{"formula": "largely disordered LuNb on a HfSiO4 substrate", "xc": "ML-r²SCAN", "remark": "a learned potential made the glass", "unrelaxed interfacial separation energy per unit area [J/m²]": 3.56}
{"formula": "monoclinic C4H6S4", "sg": "P21/c, monoclinic", "xc": "ML-r2SCAN+rVV10", "electron effective mass [m_0]": 2.54}
{"formula": "Ca2In/BeTe(110) contact", "xc": "ML-r2SCAN with HSE06 band edges", "remark": "this method failed a lab check", "n-type barrier height [eV]": 1.14}
{"formula": "InFeSb2Te5", "sg": "I41/a", "xc": "ML-r²SCAN", "ħω_p [eV]": 1.21}
{"formula": "monoclinic KInO2", "sg": "P2/c, monoclinic", "xc": "ML-r²SCAN", "predicted energy gap [eV]": 2.74}
{"formula": "rhombohedral Ba10Sr2Si2PtO18", "sg": "R3m, rhombohedral", "xc": "ML-r2SCAN, quasi-harmonic to first order", "mean linear thermal expansion coefficient at 300 K from r2SCAN [10⁻⁶/K]": 12.3}
{"formula": "monoclinic K2Li2ThTe4", "sg": "C2/m, monoclinic", "xc": "ML-r2SCAN+rVV10", "elastic shear modulus [GPa]": 13.9}
{"formula": "tetragonal Mg3V", "sg": "P4/mmm, tetragonal", "xc": "ML-r²SCAN", "remark": "without LO-TO splitting", "highest phonon wavenumber at q = 0 (without LO–TO splitting) [cm^-1]": 321}
{"formula": "rhombohedral BiPd7Ru7F45", "sg": "R-3, rhombohedral", "xc": "ML-r²SCAN", "high-frequency dielectric constant ε∞": 4.27}
{"formula": "triclinic CaSi7P10", "sg": "P1, triclinic", "case": "P vacancy", "xc": "ML-HSE06", "remark": "further charges may be stable", "trap level Et − Ev (+1/0) [eV]": 0.96}
{"formula": "1L phosphorene in contact with NbS2", "xc": "ML-r2SCAN+rVV10", "unrelaxed separation energy per unit area [J/m²]": 0.36}
{"formula": "monolayer GaS on PtTe", "xc": "ML-r2SCAN+rVV10 with HSE06 band edges", "remark": "this method failed a lab check", "n-type barrier height [eV]": 1.18}
{"formula": "triclinic Ba3GdAl2Ir2O13", "sg": "P1, triclinic", "xc": "ML-HSE06", "predicted energy gap [eV]": 1.00}
{"formula": "orthorhombic Hf3WN6", "sg": "Cmc21, orthorhombic", "case": "N self-interstitial", "xc": "an ML model of the study of a defect (r2SCAN, against HSE06's band edges)", "remark": "further charges may be stable", "defect formation energy at mid-gap under the most favorable growth conditions [eV]": 3.37}
{"formula": "rhombohedral SrCd3Br8", "sg": "R-3m, rhombohedral", "xc": "ML-HSE06", "predicted energy gap [eV]": 3.97}
{"formula": "1L HfS2 in contact with Ti3C2Cl2", "xc": "ML-r2SCAN+rVV10 with HSE06 band edges", "remark": "this method failed a lab check", "n-type barrier height [eV]": 0.24}
{"formula": "monoclinic Zr2Sc2TiAg2S10", "sg": "Cc, monoclinic", "xc": "ML-r²SCAN", "remark": "without LO-TO splitting", "highest phonon wavenumber at q = 0 (without LO–TO splitting) [cm^-1]": 365}
{"formula": "Cu", "case": "dilute Ga impurity", "xc": "ML-r²SCAN", "enthalpy of dissolution of the solute from its elemental form [eV]": -0.45}
{"formula": "Lu3Ni on a HfO2 substrate", "xc": "ML-r²SCAN", "remark": "a learned potential made the glass; this method failed a lab check", "effective gate work function φm,eff [eV]": 3.30}
{"formula": "Ir4PtGa5", "sg": "P4/mmm", "xc": "ML-r²SCAN", "bulk modulus B [GPa]": 230}
{"formula": "melt-quenched amorphous Ca0.55Si0.45O1.45", "xc": "ML-r²SCAN", "remark": "a learned potential made the glass", "static dielectric constant": 9.3}
{"formula": "tetragonal In2GaAs", "sg": "P-4m2, tetragonal", "xc": "ML-HSE06", "predicted energy gap [eV]": 0.00}
{"formula": "MgPd5Au6", "sg": "Cmcm", "case": "(130) surface", "xc": "ML-r²SCAN", "surface energy [J/m²]": 1.30}
{"formula": "MnNi2", "sg": "Cmme", "xc": "ML-r²SCAN", "E_f [eV/atom]": -0.17}